Estimated by a model fitted to DFT

1. fluorite-type CoSi2, Ru on Si moving with a neighbouring V_Si: ML-estimated r2SCAN long-range migration barrier 2.06 eV
2. m-ZrO2, O occupying one Zr site immediately neighbouring the Fe_Zr substitutional defect: ML-HSE06 (remark: shallow levels aren't counted) +3/+2 thermodynamic level (from VBM) 0.47 eV
3. zinc-blende SiGe [F-43m], B_Ge-Be_Si complex, an ordered alloy: ML-estimated HSE06 binding energy in the neutral charge state -1.07 eV
4. α-quartz SiO2 [P3221], nearest-neighbor pair of Sn replacing a Si atom and Nb on the Si site: estimated HSE06 charge-conserving binding energy for Nb_Si(-1) + Sn_Si(0) → Nb_Si–Sn_Si(-1) 0.94 eV
5. diamond (C), single F atom replacing C and the C interstitial on neighbouring sites: ML-estimated HSE06 binding energy of the +1 complex 6.39 eV
6. C-type Sc2O3, Si occupying one Sc site as a nearest neighbour of the Y-on-Sc substitution: estimated HSE06 energy released by the reaction Si_Sc(+1) + Y_Sc(0) → Si_Sc–Y_Sc(+1) 0.26 eV
7. Ge [Fd-3m], Br_Ge–V_Ge pair in charge state +1, diamond-cubic: ML-r2SCAN migration barrier 1.55 eV
8. hafnon, HfSiO4, complex of Ni at a Hf site and Y at a Hf site: ML-predicted HSE06 (remark: shallow levels aren't counted) transition level below conduction band (-3/-4) 0.52 eV